compound & space group & method & plasma frequency [eV] \\
\hline
monoclinic Sc$_2$MnFeSi$_2$C & Cm, No. 8 & ML-r2SCAN & 2.01 \\
monoclinic YMg$_3$In & P2$_1$/m, No. 11 & ML-r2SCAN & 3.45 \\
TiCu4Zn5 & P4/mmm & ML-r2SCAN & 6.15 \\
Zr3NiAl2N & Fd-3m & ML-r2SCAN & 1.80 \\